# Neural-network predictions for materials that may not exist

Task: estimate the ML-r²SCAN with HSE06 band edges result for YSn3 deposited on α-Ga2O3(11-20) (remark: this method failed a lab check).
Answer: electron Schottky barrier 0.73 eV

Q: What does ML-r²SCAN with HSE06 band edges give for CoSi deposited on c-BN(001) (remark: this method failed a lab check)?
A: The electron Schottky barrier is 3.07 eV.

Q: What does ML-r²SCAN with HSE06 band edges give for ScAg deposited on diamond(001) (remark: this method failed a lab check)?
A: The electron Schottky barrier is 4.19 eV.

Task: estimate the ML-r²SCAN with HSE06 band edges result for NbNi3 deposited on SiGe(110) (remark: this method failed a lab check).
Answer: electron Schottky barrier 0.64 eV